* tetragonal Al4DyV2 [I4/mmm], (112) surface: ML-BEEF-vdW, on RPBE's structures adsorption energy ΔE_H calculated with the BEEF-vdW functional -0.7 eV
* LaMg4Ni [P-62m], (10-10) surface: ML-RPBE RPBE adsorption energy of N -1.4 eV
* hexagonal Pt2Si [P-62m], (11-21) surface: an ML model of the study of adsorption in HSE06+D4 (starting from r2SCAN's structures) adsorption energy of hydrogen from HSE06 with the D4 dispersion correction -0.8 eV
* tetragonal Cu8Ti [I4/mmm], (001) surface: an ML model of the study of adsorption in HSE06+D4 (starting from r2SCAN's structures) COOH adsorption energy (HSE06+D4) -1.3 eV
* orthorhombic AgBa4Ge3 [Pmm2], (100) surface: ML-RPBE RPBE adsorption energy of S -2.5 eV
* TaScC2 [R-3m], (10-14) surface: an ML model of the study of adsorption in HSE06+D4 (starting from r2SCAN's structures) adsorption energy of sulfur from HSE06 with the D4 dispersion correction -1.5 eV
* NbCr2B4 [Immm], (121) surface: an ML model of the study of adsorption in HSE06+D4 (starting from r2SCAN's structures) adsorption energy of sulfur from HSE06 with the D4 dispersion correction -2.2 eV
* GeRh4Te7 [R3], (10-11) surface: ML-RPBE RPBE Ead(CH3) 0.9 eV
* orthorhombic La3Te [Pnma], (101) surface: an ML model of the study of adsorption in HSE06 (starting from r2SCAN+rVV10's structures) E_ads(S) from HSE06 -3.8 eV
* Na2RhH2 [I4/mmm], (001) surface: ML-BEEF-vdW, on RPBE's structures BEEF-vdW adsorption energy of OOH 2.8 eV
* monoclinic La3NiPt [P21/m], (102) surface: ML-RPBE RPBE adsorption energy of H -0.7 eV
* orthorhombic PPd2Si [Pbca], (001) surface: an ML model of the study of adsorption in HSE06 (starting from r2SCAN's structures) E_ads(F) from HSE06 -0.8 eV
* orthorhombic Ba3Co11 [Immm], (011) surface: an ML model of the study of adsorption in HSE06 (starting from r2SCAN's structures) E_ads(S) from HSE06 -2.6 eV
* orthorhombic Cu4Ni3Sc2 [Fmmm], (013) surface: ML-r2SCAN ΔE_S* (r2SCAN) -2.9 eV
* V20Te19 [P1], (110) surface: ML-r2SCAN ΔE_O* (r2SCAN) -1.1 eV
* monoclinic CLa3Te2 [C2/c], (20-1) surface: an ML model of the study of adsorption in HSE06 (starting from r2SCAN's structures) E_ads(S) from HSE06 -2.6 eV
* monoclinic Al11NiY [C2/m], (010) surface: an ML model of the study of adsorption in HSE06+D4 (starting from r2SCAN's structures) adsorption energy of chlorine from HSE06 with the D4 dispersion correction -1.8 eV
* Co2AuAl3 [Immm], (132) surface: ML-RPBE RPBE adsorption energy of H -0.4 eV
* ScNi3Ge2 [C2/m], (31-2) surface: ML-RPBE RPBE Ead(CO) -1.6 eV
* orthorhombic InO4V [Cmcm], (010) surface: an ML model of the study of adsorption in HSE06 (starting from r2SCAN's structures) E_ads(H) from HSE06 -0.5 eV
* monoclinic FeGa2Gd4Ge4Hf2 [C2/m], (20-1) surface: an ML model of the study of adsorption in HSE06+D4 (starting from r2SCAN's structures) adsorption energy of hydrogen from HSE06 with the D4 dispersion correction -0.8 eV
* tetragonal BeMoTi2 [P4/mmm], (110) surface: an ML model of the study of adsorption in HSE06 (starting from r2SCAN+rVV10's structures) E_ads(S) from HSE06 -3.6 eV
* orthorhombic CaN4Ti3 [Cmmm], (100) surface: ML-RPBE RPBE adsorption energy of H -0.1 eV
* Sc3Ni4Sb4 [Immm], (013) surface: ML-RPBE RPBE adsorption energy of N -0.4 eV